Please note that all values here are machine-learned estimates of the indicated method's results, not actual calculations or measurements. Some random noise has been added.

The binding energy (positive if they attract) (between neutral defects) for substitutional tellurium on the arsenic site neighboring substitutional tantalum on the gallium site in zinc-blende GaAs, according to estimated HSE06 hybrid DFT, is 0.36 eV.
This section concerns Mg on Ge's site next to W on Ge's site in rutile GeO2 (P42/mnm), whose pair binding energy for neutral pair from neutral constituents (isolated defects minus complex) in estimated HSE06 hybrid DFT is 2.11 eV.
The relaxed separation work (lower of the values for leaving the impurity on the film or on the substrate) obtained with estimated r²SCAN+rVV10 for the In(101)/NiSi(011) stack with 4.0e14 phosphorus atoms per square centimetre between the layers (remark: this method has passed no lab check, and failed one on pairs that react) is about 1.2 J/m².
The estimated r2SCAN meta-GGA functional places the interface segregation energy (referenced to the dopant inside the semiconductor, negative if the best interface site attracts it) for a single tantalum interstitial where GdSi2 meets Ge(111) (remark: an idealized interface) at -4.1 eV.
